{"formula": "strontium", "sg": "I4/mmm", "case": "aluminum dissolved at low concentration", "xc": "ML-r²SCAN", "heat of solution from its element [eV]": 0.2}
{"formula": "Pt host with Sr solute at T = 750 K", "xc": "ML-r²SCAN", "free energy of segregation to grain boundaries [eV]": -1.5}
{"formula": "iron nickel antimonide Fe3Ni2Sb2", "sg": "C2/m", "xc": "ML-r²SCAN", "energy of formation [eV/atom]": 0.0}
{"formula": "amorphous Y55Mg45 oxynitride with 43% N", "xc": "ML-r2SCAN+rVV10", "remark": "a learned potential made the glass", "Young's modulus [GPa]": 108}
{"formula": "orthorhombic perovskite BaTiO3(010)/cubic pyrochlore Ca2Nb2O7(110) junction", "xc": "ML-r2SCAN+rVV10", "remark": "this method failed a lab check", "work of separation [J/m²]": 1.0}
{"formula": "manganese nitride Mn3N4", "sg": "C2/m", "xc": "ML-HSE06", "estimated band gap [eV]": 0.1}
{"formula": "Al2Ga2CSeN2", "sg": "P2_12_12_1", "xc": "ML-r2SCAN, averaged at 300 K, over all directions", "mean hole mass [mₑ]": 1.0}
{"formula": "mercury silicide HgSi2", "sg": "P4_12_12", "case": "temperature: 300", "xc": "ML-r²SCAN", "mean lattice thermal conductivity with one isotope of each element at 300 K by the Boltzmann equation in r2SCAN [W/(m K)]": 1.6}